Compound	Symmetry	Case	Theory	Remark	Result
In(CH<sub>2</sub>N<sub>2</sub>)(CH<sub>3</sub>PO<sub>3</sub>N<sub>2</sub>)(CH<sub>5</sub>PO<sub>3</sub>N<sub>2</sub>)<sub>2</sub>(OH)·2H<sub>2</sub>O	P1	-	ML-HSE06+D3	-	predicted E<sub>g</sub> 5.72 eV
Pt3Sn(111) on LaScO3(100) (orthorhombic perovskite structure)	-	-	ML-r²SCAN+rVV10 with HSE06 band edges	-	Schottky barrier to the conduction band 3.02 eV
MgO<sub>6</sub>V<sub>2</sub>	C2/c	-	ML-r2SCAN	-	hole effective mass m<sub>p</sub>* 4.5 mₑ
GaN–amorphous In<sub>0.8</sub>Sc<sub>0.2</sub>O<sub>1.5</sub> interface	-	-	ML-r²SCAN with hybrid band edges	a learned potential made the glass; this method failed a lab check	electron tunneling barrier -1.20 eV
MgO	Fm-3m	nitrogen dopant on an oxygen site (N<sub>O</sub>)	ML-r²SCAN with HSE06 band edges	further charges may be stable	charge-state transition level (0/-) referenced to the VBM 2.60 eV
AuPSb	P-1	-	ML-r²SCAN+rVV10	-	formation energy from the elements 0.01 eV per atom
β-Al<sub>1.25</sub>Ga<sub>0.75</sub>O<sub>3</sub>/β-Al<sub>0.75</sub>In<sub>0.25</sub>GaO<sub>3</sub> heterojunction (substrate: β-Al<sub>0.25</sub>Ga<sub>1.75</sub>O<sub>3</sub>(010))	-	-	an ML model of a dielectric-dependent hybrid+SOC	this method failed a lab check	conduction band offset ΔE<sub>c</sub> (positive if lower in β-Al<sub>1.25</sub>Ga<sub>0.75</sub>O<sub>3</sub>) -0.81 eV
Ti4CuGa7Al4	Immm	(111) surface	ML-RPBE	-	OH adsorption energy (RPBE) -0.83 eV
amorphous Sn-La-Ba-O (cation ratio Sn:La:Ba = 44:36:20)	-	-	ML-r²SCAN+rVV10	a learned potential made the glass	energy of formation from the elements -2.71 eV per atom
amorphous Lu<sub>46.6</sub>O<sub>20.3</sub>N<sub>33.1</sub>	-	-	ML-r2SCAN	a learned potential made the glass	static relative permittivity 18.6
bilayer V2S	-	-	ML-r²SCAN+rVV10	this method failed a lab check	work of adhesion (W<sub>ad</sub>) 0.518 J/m2
Zn<sub>2</sub>PN<sub>3</sub>(100) with an Y<sub>2</sub>C(0001) overlayer	-	-	ML-r²SCAN+rVV10	this method failed a lab check	ideal work of separation (W<sub>sep</sub>) 2.21 J/m2
BP(110) with a Ti<sub>8</sub>C<sub>5</sub>(01-12) overlayer	-	-	ML-r²SCAN+rVV10	this method failed a lab check	ideal work of separation (W<sub>sep</sub>) 2.84 J/m2
Ba<sub>4</sub>BiLaO<sub>12</sub>Ta<sub>2</sub>(102) slab	P2<sub>1</sub>	from the bulk band edges	ML-r2SCAN	-	VBM depth below vacuum 4.40 eV
amorphous Al35Sr34Nb16Ti15 oxide	-	-	ML-r²SCAN+rVV10	a learned potential made the glass	energy of formation from the elements -3.24 eV per atom
Cs<sub>2</sub>O<sub>7</sub>SrV<sub>2</sub>	C2/c	-	ML-HSE06	-	ion-clamped dielectric constant 2.90